Rough figures, taken from calculations and perturbed at random.

Evaluating the segregation energy (from the interior of GaP) for the F interstitial at the interface between GaP and the Si(001) substrate (1.69×10¹⁴/cm²) with approximate DFT-HSE06 gives about -0.6 eV.
Density functional theory with approximate DFT-HSE06 puts the binding energy (positive if they attract) (between neutral defects) for a silicon–carbon divacancy in 3C-SiC (F-43m, no. 216) (remark: v_Si can rearrange into a lower defect) at 4.19 eV.
Here the free energy of segregation to grain boundaries for the Ni(In) alloy at 550 K is given by approximate DFT-r2SCAN as -0.88 eV.
The approximate DFT-HSE06 functional places the transition level above valence band (+1/-1) for Zr on the La site next to Y on the La site in A-type La2O3 at about 4.55 eV.
Approximate DFT-r2SCAN puts the migration barrier (within the (1 0 0) plane) for Pt interstitial migration in ZrO2 (P21/c, no. 14, monoclinic, net charge 0) (remark: The lowest form's or the saddle's largest moves, in the smaller cell and then in HSE06, add up to over 0.8 Å, so HSE06's value is less sure) at about 2.5 eV.
At the approximate LDA (VASP, on a learned potential's structure) level, the segregation energy per defect for a Σ5 twist (100) grain boundary in Cu with its tight atom taken out is about 0.04 eV.
Evaluating the transition level below conduction band (0/-2) for the N vacancy next to B on the Si site in Si2N2O (Cmc21, no. 36) (remark: B_Si–v_N can rearrange into a lower defect) with approximate DFT-HSE06 gives 0.78 eV.
Evaluating the migration barrier (along [0 0 1]) for vanadium migration by the interstitial mechanism in SnO2 (P42/mnm, rutile, charge +4, unpaired electrons: 1) with approximate DFT-r2SCAN gives about 0.60 eV.
The short answer is that the approximate DFT-HSE06 transition level below conduction band (+1/0) for Zr on the Sc site next to F on the O site in cubic Sc2O3 is about 0.79 eV.
Evaluating the metastable transition level below conduction band (-1/-2) for Sc on the Hf site next to Ga on the Hf site in ordered Hf0.5Zr0.5O2 (Pc, no. 7, alloy in an ordered configuration) with approximate DFT-HSE06 gives about 4.57 eV.
Q: What is the approximate r2SCAN+rVV10 work of separation for I41md NbAs(001)/Fm-3m LiF(100) (remark: this method failed a lab check: work of separation)? A: 0.0 J/m².
Entry for the HgI2/GaSe vdW heterojunction (remark: this method failed a lab check: barrier for holes): approximate r2SCAN+rVV10 with HSE06 band edges hole barrier from the lower sheet into the upper = 0.0 eV.
Approximate r2SCAN+rVV10 with HSE06 band edges | a film of P63mc MoN(10-10) on P-43m Cu3TaSe4(100) (remark: this method failed a lab check: a barrier's change between two metals on one substrate) | electron barrier | about 1.22 eV
If approximate PBE0 is used for interstitial H next to the O vacancy in monoclinic HfO2 (remark: the atom fills the vacancy), the resulting transition level above valence band (+1/-1) is 5.65 eV.
For F on O's site next to Sr on Zr's site in monoclinic ZrO2 (P21/c) (remark: the host may rearrange around F_O–Sr_Zr(+1); the host may rearrange around Sr_Zr(0)), approximate DFT-r2SCAN gives the binding energy (positive if they attract) (F_O(+1) + Sr_Zr(0) → F_O–Sr_Zr(+1)) as 0.54 eV.
When C_Ge at the GaAs/Ge(001) heterointerface (1.55×10¹⁴/cm²) is treated with approximate DFT-r2SCAN, the shift of the band offsets (GaAs less Ge) is 0.07 eV.
